Estimates from a network trained on simulations for materials that may not exist (not simulated directly).

Sc3Co2Ge3 (Cmcm), (010)-oriented surface by ML-r2SCAN => surface energy per unit area 1.12 J m-2
Be2V6Si6O5 (Cmc21), (100) surface by ML-PBEsol => surface energy per unit area 1.08 J m-2